Values estimated by a neural network for possibly hypothetical materials (not first-principles results)

| Formula | Functional | Remark | Electron barrier [eV] |
|---|---|---|---|
| monolayer α-In2Se3 (tetrahedral In down) on Mg(0001) | ML-r2SCAN+rVV10 with HSE06 band edges | this method failed a lab check | 0.1 |
| IrO$_2$(110) contact to 1L-WSSe (Se side down) | ML-r2SCAN+rVV10 with HSE06 band edges | this method failed a lab check | 1.9 |
| monolayer Sb2Te3 on ZrN(100) | ML-r2SCAN+rVV10 with HSE06 band edges | this method failed a lab check | -0.4 |
| Zn(10$\bar{1}$0) contact to 1L-SnO | ML-r2SCAN+rVV10 with HSE06 band edges | this method failed a lab check | 1.8 |
| monolayer MoS2 on RuO2(110) | ML-r2SCAN+rVV10 with HSE06 band edges | this method failed a lab check | 1.2 |
| VS$_2$ contact to 1L-HfSe$_2$ | ML-r2SCAN+rVV10 with HSE06 band edges | this method failed a lab check | 0.8 |
| PdBi$_2$ contact to 1L-h-BN | ML-r2SCAN+rVV10 with HSE06 band edges | this method failed a lab check | 2.5 |
| NbN(100) contact to 1L-SnO | ML-r2SCAN+rVV10 with HSE06 band edges | this method failed a lab check | 1.4 |
| HfN(100) contact to 1L-MoSe$_2$ | ML-r2SCAN+rVV10 with HSE06 band edges | this method failed a lab check | 0.4 |
| TiS$_2$ contact to 1L-MoSi$_2$N$_4$ | ML-r2SCAN+rVV10 with HSE06 band edges | this method failed a lab check | 1.9 |
| monolayer MoSSe (Se side down) on Fe(100) | ML-r2SCAN+rVV10 with HSE06 band edges | this method failed a lab check | 0.6 |
| Zn(0001) contact to 1L-MoTe$_2$ | ML-r2SCAN+rVV10 with HSE06 band edges | this method failed a lab check | 0.5 |
| Tl(0001) contact to 1L-MoSe$_2$ | ML-r2SCAN+rVV10 with HSE06 band edges | this method failed a lab check | 0.4 |
| TiN(110) contact to 1L-SnSe | ML-r2SCAN+rVV10 with HSE06 band edges | this method failed a lab check | 0.8 |
| VN(100) contact to 1L-PdSe$_2$ | ML-r2SCAN+rVV10 with HSE06 band edges | this method failed a lab check | 0.6 |
| Nb$_2$CS$_2$ contact to 1L-ZrSe$_2$ | ML-r2SCAN+rVV10 with HSE06 band edges | this method failed a lab check | 0.7 |